Estimated by a model fitted to DFT

* monoclinic HfO2 (space group P21/c), vacancy of O next to interstitial N: ML-predicted HSE06 (remark: shallow levels aren't counted) ε(+3/+1) referenced to the valence band edge 1.59 eV
* 4H-SiC, Sb on C's site next to interstitial H: ML-predicted HSE06 (remark: shallow levels aren't counted) transition level for +2/0 relative to the VBM 1.29 eV
* monoclinic ZrO2, Cl_O-Nb_Zr pair: ML-HSE06 (remark: shallow levels aren't counted) transition level for +1/0 relative to the VBM 4.07 eV